Cu1 Ni3 Zn3 (Imm2, #44) | ML-DFT-r2SCAN | ΔE_f: -0.15 eV/atom
FNiSn3 (Pbcm) | ML-DFT-r2SCAN | predicted bandgap energy: 0.00 eV
Ge/In0.6875Al0.3125As0.625P0.375 on Ge0.9Sn0.1(001) | ML-HSE06 with spin–orbit coupling (remark: this method failed a lab check) | conduction-band edge of In₀.₆₈₇₅Al₀.₃₁₂₅As₀.₆₂₅P₀.₃₇₅ above that of Ge: 0.14 eV
amorphous Al0.5B0.5O0.91N0.39 on 4H-SiC | ML-r2SCAN with hybrid band edges (remark: a learned potential made the glass; this method failed a lab check) | electron injection barrier: 1.77 eV
C3 O11 V2 (P2₁/c, #14) | ML-DFT-r2SCAN | predicted bandgap energy: 2.07 eV
V2GeLa5 (P21212), Ge and V on each other's sites, charge: 0 | ML-r2SCAN+U | formation energy of a close antisite pair: 0.63 eV
Br8 Rb2 Sn3 (C2/m, #12) | ML-r2SCAN+rVV10 | m_h*: 3.5 mₑ
Ni3 Si1 (110) surface (Pm-3m, #221) | ML-DFT-r2SCAN | work function: 4.57 eV